Learned estimates of DFT results (not first-principles results):

* Ca8LaPt6 (space group R-3), (3-2-12) surface: ML-DFT-r2SCAN work function 2.84 eV
* TiAlSi (100) surface (space group Fdd2, no. 43): ML-DFT-r2SCAN work function 4.01 eV
* Ba6Pd2Zn (space group P-31m), (10-11) surface: ML-DFT-r2SCAN work function 2.33 eV
* SrAmSn (10-10) surface (space group P6<sub>3</sub>mc, no. 186): ML-DFT-r2SCAN work function 2.31 eV
* SrYRh<sub>6</sub>B (111) surface (space group F-43m, no. 216): ML-DFT-r2SCAN work function 3.12 eV
* Ta<sub>4</sub>Co<sub>4</sub>MoOs<sub>3</sub> (100) surface (space group P422, no. 89): ML-DFT-r2SCAN work function 4.41 eV
* yttrium platinum antimonide (11-20) surface (space group P-62m, no. 189): ML-DFT-r2SCAN work function 3.77 eV
* K<sub>16</sub>GaH<sub>3</sub> (100) surface (space group P-42<sub>1</sub>c, no. 114): ML-RPBE work function 2.23 eV